Machine-learning estimates for real and hypothetical materials:

With an ML model of the study of adsorption in HSE06+D4 (starting from r2SCAN's structures), we obtain for a (010)-oriented Co₂AlB₂ surface [Cmmm] an adsorption energy of H by HSE06+D4 of -0.43 eV.

With ML-r2SCAN, quasi-harmonic to first order, we obtain for Y3Ni3In [Cmcm] a mean linear thermal expansion at 300 K by r2SCAN of 12.7 10⁻⁶/K.

With ML-r2SCAN with HSE06 band edges, we obtain for a Naᵢ center in orthorhombic inverse perovskite Ca₃SiO [Pnma] (under the most favorable growth conditions for the defect) (remark: further charges may be stable) a formation energy with Fermi level in mid gap of 2.91 eV.

Calculations on RbUO₃Cl [P2₁/m] with ML-PBE0 (remark: without LO-TO splitting) yield a top optical phonon of 868 cm⁻¹.

Calculations on non-crystalline In16.8Ga8W7.3Mg4.4O63.5 with ML-r2SCAN+rVV10 (remark: a learned potential made the glass) yield a formation energy of -2.07 eV/atom.

Calculations on K₂ZnScF₇ [Imm2] with ML-r2SCAN yield a hole mass of 2.62 m_e.

Calculations on a (001)-oriented Sr₃C₁₄O₃ surface [P1̄] with ML-RPBE yield an adsorption energy of S by RPBE of -0.22 eV.

Calculations on a Biᵢ center in Bi₂Se₃ [R3̄m] with ML-DD-RSH-CAM (remark: further charges may be stable) yield a transition level above valence band (+1/0) of 0.73 eV.

With ML-HSE06, we obtain for a (110)-oriented Tl₂Ga₃TcClF₁₃ surface [I4mm] (from the bulk band edges) an ionization potential of 7.25 eV.

Calculations on the dilute limit of Si doping in Ti [P6₃/mmc] with ML-r2SCAN yield a heat of solution from its element of -1.37 eV.

With ML-r2SCAN, we obtain for amorphous Co66O34 (remark: a learned potential made the glass; the modulus is about 15% above a fully relaxed glass's) a Young's modulus of 118 GPa.

With ML-HSE06 + SOC, we obtain for the interface of InP with In₀.₁₂₅Al₀.₆₂₅Ga₀.₂₅P, strained to In₀.₃₇₅Ga₀.₆₂₅P (110) (remark: this method failed a lab check) a hole barrier from the first layer into the second of 0.56 eV.

With ML-HSE06, we obtain for a (303̄4)-oriented Tl₂MoO₆ surface [P6₃/mcm] (from the bulk band edges) an ionization potential of 8.07 eV.

With ML-r2SCAN, we obtain for the dilute limit of Sc doping in Ir [Fm3̄m] a heat of solution from its element of -2.41 eV.

Calculations on Hf₁₀VSb₅ [I422] with ML-r2SCAN+D4 yield a bulk modulus of 129 GPa.

Calculations on Mg₄Sb₂Te [Fd3̄m] with ML-HSEsol (remark: without LO-TO splitting) yield a top optical phonon of 294 cm⁻¹.

With ML-r2SCAN, we obtain for Y3Mg2ScSn2Pt [Cm] a shear modulus of 44.8 GPa.

Calculations on W₄SiC₃ [P6₃/mmc] with ML-r2SCAN yield a plasma frequency of 4.31 eV.

Calculations on MgAg4Zn5 [P4/mmm] with ML-r2SCAN yield an estimated band gap of 0.00 eV.

With ML-r2SCAN+rVV10, we obtain for Cu(111) on top of Li₃PO₄(010) (remark: this method failed a lab check) a work of separation of 0.58 J/m².

Calculations on the (0001) surface of Ba3SrAl8O16 [P-31m] with ML-RPBE yield an adsorption energy of OH by RPBE of 1.69 eV.

Calculations on MnAuO₃ [P2₁/m] (calculated at 300 K) with ML-r2SCAN+U yield an isotopically pure lattice thermal conductivity of 24.5 W/(m K).

With ML-HSE06 + SOC, we obtain for Zn0.4375Cd0.5625Se/InAs0.375P0.625 on InP(110) (remark: this method failed a lab check) an electron barrier from the first layer into the second of -0.04 eV.

Calculations on MgS0.75Te0.25/In0.5Al0.5As on AlAs0.5625Sb0.4375(001) with ML-HSE06 + SOC (remark: this method failed a lab check) yield an electron barrier from the first layer into the second of -0.59 eV.

With ML-r2SCAN+rVV10, we obtain for a (131)-oriented Na₂Ca₃PaS₆ surface [C2/m] an ionization potential of 2.92 eV.

With ML-r2SCAN, we obtain for the (114) surface of Mn2Ru3Al3 [Immm] a work function of 4.69 eV.

With ML-r2SCAN, we obtain for a (310)-oriented Rb₃Ag₃P₂ surface [I4/m] (from the bulk band edges) an ionization potential of 3.12 eV.

With ML-r2SCAN, we obtain for Cs₂S₂O₈ [P2₁/c] (remark: without LO-TO splitting) a top optical phonon of 1290 cm⁻¹.

Calculations on the (211) surface of Nb2Ge [I4/mcm] with ML-r2SCAN yield a work function of 4.30 eV.

Calculations on a NiV gate electrode on amorphous ZrO₂ with ML-r2SCAN (remark: a learned potential made the glass) yield a unrelaxed work of separation of 3.00 J/m².

With ML-r2SCAN, we obtain for GaBTe₃ [Cc] an electronic permittivity by r2SCAN of 10.0.

With ML-r2SCAN+rVV10, we obtain for a (110)-oriented AgSe₃ surface [Im3̄m] a work function of 5.00 eV.